Calculated results with some random noise added

approximate HSE06 predicts that Zn on the In sublattice next to Zn on the In sublattice in bixbyite In2O3 has a neutral binding energy of 1.45 eV.
approximate HSE06 predicts that a complex of interstitial O and interstitial O in alpha-quartz SiO2 in P3221 has an energy gain upon O_i(-1) + O_i(-1) → O_i–O_i(-2) of 0.31 eV.